ML-r²SCAN gives NiC4Zn2 (P222) an average volume per atom of 11.1 A^3/atom.

ML-HSE predicts that Ca<sub>3</sub>SiV<sub>12</sub>O<sub>32</sub> (C2/m) has an average volume per atom of 12.7 A^3/atom.

ML-r²SCAN+rVV10 predicts that Ba<sub>2</sub>BiNpTe<sub>4</sub> (P2/m) has an average volume per atom of 38.7 A^3/atom.

ML-r²SCAN predicts that BaCa<sub>3</sub>Al<sub>4</sub>In<sub>3</sub>Pd<sub>9</sub> (P4/mmm) has an average volume per atom of 20.0 A^3/atom.